Estimates for ideal, clean interfaces

Q: What does ML-estimated r²SCAN+rVV10 give for Sb₂Te₃ (0001)/cubic BN (110)?
A: The separation work is 0.34 J m-2.

Task: estimate the ML-estimated r²SCAN+rVV10 result for TiAl₃ (101)/Nb (100).
Answer: separation work 3.8 J m-2

Task: estimate the ML-estimated r²SCAN+rVV10 result for SrMg (111)/ZnSe (110) (remark: this method failed a lab check: work of separation).
Answer: separation work 1.23 J m-2

Q: What does ML-estimated r²SCAN+rVV10 give for HoRh (110)/GaF₃ (0001) (remark: this method failed a lab check: work of separation)?
A: The separation work is 2.82 J m-2.